Surrogate-model predictions

Task: estimate the ML-estimated r2SCAN+rVV10 result for Fd3̄m YNi₂(111) covered by Fm3̄m LaS(100).
Answer: work per unit area to separate the interface into two free surfaces 1.87 J m-2

Task: estimate the ML-estimated r2SCAN+rVV10 result for Pm-3m BaSnO3(100) on P4/nmm BiOBr(001).
Answer: work per unit area to separate the interface into two free surfaces 0.43 J m-2

Q: What does ML-estimated r2SCAN+rVV10 give for R3̄m SrNiF₆(112̄0) covered by P6₃/mmc K₃Sb(101̄0)?
A: The work per unit area to separate the interface into two free surfaces is 1.87 J m-2.

Q: What does ML-estimated r2SCAN+rVV10 give for Cmc2₁ Bi₂GeO₅(100) covered by Pnma Ba₃GeO(010)?
A: The work per unit area to separate the interface into two free surfaces is 1.21 J m-2.